Compound, Space group, Method, Effective mass (holes) [m0]
Fr2Rb6ScIn3Br18, #65, ML-r2SCAN+rVV10, 2.9